orthorhombic SrGa$_{2}$Te$_{4}$ (Cccm); ML-r²SCAN+rVV10; width of the widest forbidden frequency range between phonon bands 19 cm-1
monoclinic LaZrF$_{7}$ (P2$_{1}$); ML-r²SCAN+U; width of the widest forbidden frequency range between phonon bands 80 cm-1
triclinic Bi$_{2}$TaZn$_{3}$O$_{8}$ (P-1); ML-r²SCAN+U; width of the widest forbidden frequency range between phonon bands 28 cm-1
orthorhombic YMgLaS$_{4}$ (Fmmm); ML-DFT-r2SCAN; width of the widest forbidden frequency range between phonon bands 7 cm-1
monoclinic Cs$_{2}$NaFeF$_{6}$ (C2/m); ML-r²SCAN+U; width of the widest forbidden frequency range between phonon bands 53 cm-1
rhombohedral Sr$_{4}$NiO$_{6}$ (R-3c); ML-r²SCAN+U; width of the widest forbidden frequency range between phonon bands 9 cm-1
hexagonal Li$_{3}$VO$_{4}$ (P6$_{3}$); ML-DFT-r2SCAN; width of the widest forbidden frequency range between phonon bands 227 cm-1
tetragonal Tb$_{2}$CuO$_{4}$ (I4/mmm); ML-DFT-r2SCAN; width of the widest forbidden frequency range between phonon bands 0 cm-1
monoclinic RbPuSnSe$_{3}$ (P2$_{1}$/m); ML-r²SCAN+rVV10; width of the widest forbidden frequency range between phonon bands 9 cm-1
monoclinic Mn$_{2}$SeF$_{2}$ (P2$_{1}$/c); ML-DFT-r2SCAN; width of the widest forbidden frequency range between phonon bands 2 cm-1
monoclinic Ga$_{2}$O$_{2}$(SeO$_{4}$) (C2/c); ML-DFT-r2SCAN; width of the widest forbidden frequency range between phonon bands 158 cm-1
orthorhombic Ni(NH$_{3}$)$_{2}$Cl$_{2}$ (Imma); ML-r²SCAN+rVV10; width of the widest forbidden frequency range between phonon bands 1794 cm-1
Na2Cu2O3 (I41/amd); ML-DFT-r2SCAN; width of the widest forbidden frequency range between phonon bands 13 cm-1
rhombohedral MgNiTi$_{3}$O$_{8}$ (R-3m); ML-r²SCAN+U; width of the widest forbidden frequency range between phonon bands 0 cm-1
trigonal Na$_{3}$TmAl$_{4}$Si$_{5}$O$_{19}$ (P-3m1); ML-DFT-r2SCAN; width of the widest forbidden frequency range between phonon bands 142 cm-1
monoclinic Na(H$_{3}$PO$_{4}$)(H$_{2}$PO$_{4}$) (P2$_{1}$/c); ML-DFT-r2SCAN; width of the widest forbidden frequency range between phonon bands 1140 cm-1